Q: What does ML-r2SCAN+rVV10 give for Sc<sub>3</sub>Mn<sub>2</sub>Ga<sub>7</sub>Ni<sub>2</sub>Bi<sub>3</sub> (space group Cmmm)?
A: The bulk-to-shear modulus ratio is 1.90.

Q: What does ML-r2SCAN+rVV10 give for C<sub>6</sub>H<sub>12</sub>O<sub>4</sub>Se (space group P2/c)?
A: The bulk-to-shear modulus ratio is 1.98.